compound, space group, system, theory, remark, result
tetragonal W2AlC2(110) surface, P4/mbm, -, ML-DFT (r2SCAN), -, work function Φ 4.1 eV
SrTiO3, Pnma, "Ti and Sr on each other's sites, charge: 0", ML-DFT (r2SCAN), -, energy cost of swapping two nearby atoms 4.8 eV
FrRa2Nb3O10, P-43m, -, ML-DFT (r2SCAN), -, electronic contribution to the dielectric constant 4.8
hexagonal PrCo3Cu2(10-10) surface, P6/mmm, -, ML-DFT (r2SCAN), -, work function Φ 3.2 eV
ZrBi in contact with silicon(001), -, -, ML-DFT (r2SCAN), -, γ_int 0.5 J/m²
LaAlxLu1−xO3 (x = 0.75)/barium titanate interface on K0.5Na0.5TaO3(001), -, -, an ML model of a dielectric-dependent hybrid with spin–orbit coupling, this method failed a lab check, conduction-band offset (BaTiO3 minus LaAl0.75Lu0.25O3) -2.8 eV
tetragonal Fe5Ge2As2, P4_2/m, -, ML-DFT (r2SCAN), -, intraband plasma frequency 2.1 eV
rhombohedral AuAsS3, R-3, -, ML-r²SCAN+rVV10, -, predicted Eg 0.2 eV
orthorhombic LaTaPO(010) surface, Pmn2_1, -, ML-RPBE, -, E_ads(H) from RPBE -0.5 eV
rhombohedral Gd3Lu2Ge5As5O30, R3m, -, "ML-r²SCAN+rVV10, averaged at 300 K", -, average effective mass of holes 6 mₑ
SrBiCuS3, Cmcm, Pd on Cu's site, ML-r²SCAN with HSE06 band edges, further charges may be stable, acceptor level (0/-) above Ev 1.0 eV
monoclinic InAc15Br48(13-1) surface, Cm, -, ML-r²SCAN+rVV10, -, surface energy σ 0.3 J/m²
tetragonal BaClF5, I4/mcm, -, ML-DFT (r2SCAN), -, predicted Eg 3.8 eV
monoclinic molybdenum ditelluride (001)/trigonal SrMg2As2(10-11) stack, -, -, ML-r²SCAN+rVV10 with HSE06 band edges, this method failed a lab check, Schottky barrier to the conduction band 1.8 eV
monoclinic Sr2(O2)F2, C2/m, calculated at 300 K, ML-DFT (r2SCAN), -, isotopically pure lattice thermal conductivity 6 W/m·K
MgZnGe2P4, P2221, -, ML-hybrid DFT (HSE06), -, predicted Eg 1.9 eV